{"compound": "junction between In0.5Ga0.5As and In0.5625Ga0.4375P0.3125Sb0.6875, pseudomorphic on InAs0.75P0.25(001)", "method": "ML-HSE06+SOC", "remark": "this method failed a lab check", "valence band discontinuity ΔE_v (positive if higher in In0.5Ga0.5As) [eV]": -0.39}
{"compound": "a-Ga12Sb24Se64", "method": "ML-r2SCAN+D3", "remark": "a learned potential made the glass", "formation energy per atom [eV/atom]": -0.28}
{"compound": "amorphous SiO2/HfO2 with an oxide layer of 75% Zr and 25% Yb", "method": "ML-r2SCAN", "remark": "a learned potential made the glass; this method failed a lab check; the HfO2 is largely crystalline", "V_t shift [V]": -0.101}
{"compound": "zirconium ruthenium phosphide", "space_group": "P-62m", "system": "(11-21) slab", "method": "ML-r2SCAN", "surface formation energy [J/m²]": 1.75}
{"compound": "InGaS3", "space_group": "Cmc2_1", "system": "(110) slab, from the bulk band edges", "method": "ML-r2SCAN", "ionization potential [eV]": 6.70}
{"compound": "Ba4PdO", "space_group": "Cmcm", "system": "(001) surface", "method": "ML-r2SCAN", "E_vac − E_F [eV]": 2.34}
{"compound": "HgGa2Si6Se2", "space_group": "R3", "method": "ML-r2SCAN", "m_e* [mₑ]": 0.34}
{"compound": "Te in Pt at 600 K", "method": "ML-r2SCAN", "grain boundary segregation free energy [eV]": -0.75}
{"compound": "Ca3HfSb5", "space_group": "R3", "method": "ML-r2SCAN+rVV10", "modulus of rigidity (G) [GPa]": 22.2}
{"compound": "Fe6BeGa2", "space_group": "P-62m", "method": "ML-r2SCAN", "bulk modulus B [GPa]": 149}
{"compound": "BaP2Ge2", "space_group": "I4/mmm", "method": "ML-PBEsol", "estimated VBM–CBM gap [eV]": 0.00}
{"compound": "a-Si0.75Al0.16La0.09O1.017N0.572", "method": "ML-HSE06", "remark": "a learned potential made the glass", "estimated bandgap with tail states [eV]": 4.45}
{"compound": "bilayer of PtBr2O6", "method": "ML-r2SCAN+rVV10", "remark": "this method failed a lab check", "work of adhesion (W_ad) [J/m²]": 0.495}
{"compound": "P6/mmm NdGa2(0001) on Pnma HfSi(210)", "method": "ML-r2SCAN+rVV10", "remark": "this method failed a lab check", "ideal work of separation (W_sep) [J/m²]": 2.48}
{"compound": "Ce3Pt3Bi4", "space_group": "I-43d", "method": "ML-r2SCAN+rVV10", "estimated VBM–CBM gap [eV]": 0.00}
{"compound": "Ag3Ga", "space_group": "Pm-3m", "method": "ML-r2SCAN", "modulus of rigidity (G) [GPa]": 22.2}
{"compound": "InGaP2(110)–Zr6FeAl2 interface", "method": "ML-r2SCAN", "interfacial energy σ [J/m²]": -0.85}
{"compound": "junction between GaAs0.6875P0.25Sb0.0625 and GaAs, pseudomorphic on ZnSe(001)", "method": "ML-HSE06+SOC", "remark": "this method failed a lab check", "valence band discontinuity ΔE_v (positive if higher in GaAs0.6875P0.25Sb0.0625) [eV]": 0.02}
{"compound": "Na6SmIn2", "space_group": "P-62m", "method": "ML-r2SCAN", "unscreened plasma frequency [eV]": 2.65}
{"compound": "junction between β-Al1.25Ga0.75O3 and β-Al1.5Ga0.5O3, pseudomorphic on β-AlGaO3(010)", "method": "an ML model of a dielectric-dependent hybrid+SOC", "remark": "this method failed a lab check", "conduction band discontinuity ΔE_c (positive if higher in β-Al1.5Ga0.5O3) [eV]": 0.19}
{"compound": "KPb2NpCl8", "space_group": "P2/m", "method": "ML-r2SCAN+rVV10", "remark": "without LO-TO splitting", "highest optical phonon frequency at Γ [cm-1]": 241}
{"compound": "Zr(0001) [P6_3/mmc]/AlP(110) [F-43m] junction", "method": "ML-r2SCAN+rVV10", "remark": "this method failed a lab check", "ideal work of separation (W_sep) [J/m²]": 2.70}
{"compound": "La24InAl7O48", "space_group": "Cm", "system": "(24-1) slab", "method": "ML-r2SCAN", "surface formation energy [J/m²]": 1.01}
{"compound": "La4O3N2", "space_group": "C2/m", "method": "ML-r2SCAN", "m_e* [mₑ]": 0.91}